Surrogate-model predictions

beta-SiC, chlorine substituting for carbon paired with a sulfur atom occupying a carbon site / ML-HSE06 (remark: shallow levels aren't counted) / transition level for +5/+4 relative to the VBM 0.67 eV
monoclinic HfO2, Ba at a Hf site paired with an O interstitial / ML-predicted HSE06 (remark: shallow levels aren't counted) / depth of the +1/0 level below the CBM 4.85 eV
silicon, interstitial Li atom as a nearest neighbour of Se occupying one Si site / estimated HSE06 (remark: shallow levels aren't counted) / position of the +1/0 level above the VBM 1.09 eV
α-Al2O3, extra Cl atom between lattice sites and the Li-on-Al substitution on neighbouring sites / ML-predicted HSE06 (remark: shallow levels aren't counted) / -1/-2 ionization level above the VBM 4.35 eV